Estimated by a model fitted to DFT

hexagonal NbN(10-12)/Pt(111) stack by ML-estimated r²SCAN+rVV10 → work of interfacial separation 5.19 J m⁻²
LiC(011)/BaCu4S3(021) stack by ML-estimated r²SCAN+rVV10 → work of interfacial separation 1.02 J m⁻²